monoclinic scandium orthoniobate (ScNbO$_{4}$) in P2/c | ML-DFT-r2SCAN | density of states effective mass of holes 4.9 mₑ
orthorhombic zirconium platinum phosphide Zr$_{2}$PtP in P2$_{1}$2$_{1}$2$_{1}$, neutral P monovacancy, phosphorus-rich environment | ML-DFT-r2SCAN | unrelaxed formation energy E$_{f}$ 4.42 eV
hexagonal cesium potassium oxide CsKO in P6$_{3}$, temperature: 300 K | ML-r2SCAN+rVV10 | lattice heat diffusivity 0.73 mm²/s
hexagonal calcium iridium boride CaIr$_{3}$B$_{2}$ in P6/mmm | ML-DFT-r2SCAN | total solar absorptance of an opaque surface 51.9 %
orthorhombic BaIn$_{2}$RhSn$_{3}$Y$_{2}$ in Amm2 | ML-DFT-r2SCAN (remark: probably metallic, and in good metals electrons carry most of the heat) | minimum lattice thermal conductivity κ$_{min}$ 0.547 W m-1 K-1
tetragonal ScRh$_{6}$In intermetallic in P4/mmm | ML-DFT-r2SCAN | DOS at the Fermi level (SOC included) 0.90 per eV per atom
GaY4P5 in Imm2 | ML-r2SCAN+rVV10 | vibrational zero-point energy 38.4 meV/atom
monoclinic niobium telluride Nb$_{3}$Te$_{4}$ in C2/m | ML-DFT-r2SCAN | F$_{vib}$(50 K) 25.7 meV/atom
cubic HfNiAgZn intermetallic in F$\bar{4}$3m | ML-DFT-r2SCAN | imaginary dielectric function ε$_{2}$ (interband only) at 1.5 eV 12.7
amorphous Ti40W25Zr20La15 oxide | ML-r2SCAN+rVV10 (remark: a learned potential made the glass) | mean bond distance 2.075 Å
triclinic C$_{15}$H$_{10}$IFO$_{2}$Se in P$\bar{1}$ | ML-r2SCAN+rVV10 shifted to the HSE06 gap | optical absorption coefficient for vertical transitions at a wavelength of 589 nm 0.0 per μm
tetragonal magnesium cadmium oxide Mg$_{2}$CdO$_{3}$ in I4/mmm, temperature: 300 K | ML-r2SCAN+rVV10 | median mean free path of heat-carrying phonons 43 nm
rhombohedral CuGeMnSe in R3m | ML-DFT-r2SCAN | F$_{vib}$(1000 K) -442 meV/atom
BaTi$_{2}$O$_{5}$ (001) [C2]/C (0001) [P6$_{3}$/mmc] stack | ML-r2SCAN+rVV10 | closest atomic contact across the interface 3.13 Å
orthorhombic barium iron nitride Ba$_{2}$FeN$_{6}$ in Cmce | ML-DFT-r2SCAN | energy separation to the next conduction band of the same spin 0.03 eV
orthorhombic Mg$_{2}$AgAu intermetallic in Pmc2$_{1}$ | ML-DFT-r2SCAN | elastic modulus c$_{11}$ 118 GPa